Machine-learning estimates, not calculations

* garnet Y3Al5O12, S on interstitial sites carrying total charge 0: ML-estimated r2SCAN energy barrier for diffusion (excluding formation) 0.85 eV
* Si (Fd-3m), Ta migration by the interstitial mechanism, diamond-cubic, charge +3: ML-r2SCAN hopping barrier for long-range diffusion 1.78 eV
* Ga2O3 (C2/m), La substituting Ga and migrating via a Ga vacancy in the -3 charge state, β-phase: ML-estimated r2SCAN migration enthalpy 2.31 eV
* ZrSiO4 (I41/amd), migration of interstitial N, zircon-type, charge +1: ML-estimated r2SCAN migration barrier 1.76 eV
* rutile SnO2, Fe interstitial in the +3 charge state: ML-HSE06 activation energy for migration 0.55 eV
* YOF, +3 state of interstitially diffusing Nb, rhombohedral: ML-r2SCAN migration barrier 1.87 eV
* zinc-blende AlAs, interstitially diffusing Ga carrying total charge +3: ML-estimated r2SCAN migration enthalpy 1.16 eV
* rock-salt MgO, Cl interstitial, q = +1: estimated HSE06 activation energy for migration 1.51 eV
* WSe2, interstitial Ru atoms in charge state +2, bulk 2H: estimated HSE06 long-range migration barrier 1.59 eV
* zinc-blende ZnTe, I_Te–V_Te pair with charge +3: estimated HSE06 activation energy for migration 1.48 eV
* GaAs, +4 state of diffusing Ge interstitials, zinc-blende: estimated r2SCAN migration barrier 1.87 eV
* HfSiO4 (I41/amd), Pd migration by the interstitial mechanism, zircon-type, charge +1: estimated r2SCAN long-range migration barrier 0.35 eV
* 4H-SiC, diffusing Ti interstitials, q = 0: estimated r2SCAN migration enthalpy 2.72 eV
* tetragonal ZrO2, N atom at an interstitial site with charge +1: ML-estimated HSE06 activation energy for migration 1.5 eV
* GeO2 (P42/mnm), N in interstitial configuration in the +2 charge state, rutile: surrogate r2SCAN diffusion barrier 1.27 eV
* AlN (P63mc), vacancy-mediated Te_N (V_N partner) with charge 0, wurtzite: surrogate r2SCAN long-range migration barrier 5.08 eV
* ZnO, Y_Zn bound to a nearest-neighbour Zn vacancy in charge state -1, wurtzite: ML-HSE06 migration barrier 1.37 eV
* α-quartz SiO2, +3 state of N_int: ML-r2SCAN rate-limiting migration barrier 1.36 eV
* fluorite-type CoSi2, substitutional Ru on the Si sublattice diffusing with a Si vacancy: ML-predicted r2SCAN migration barrier 2.06 eV
* bixbyite Y2O3, mobile interstitial As [+5]: ML-predicted r2SCAN energy barrier for diffusion (excluding formation) 2.17 eV
* anatase TiO2, Ni interstitial in charge state +3: surrogate HSE06 rate-limiting migration barrier 0.89 eV
* LaAlO3 (R-3c), Ge interstitial with charge -2, rhombohedral: estimated r2SCAN migration barrier 1.13 eV
* Rh (Fm-3m), migration of interstitial F, fcc: estimated r2SCAN activation energy for migration 0.85 eV
* In2O3, Ga substituting In and migrating via a In vacancy in charge state -3, bixbyite: estimated HSE06 long-range migration barrier 2.13 eV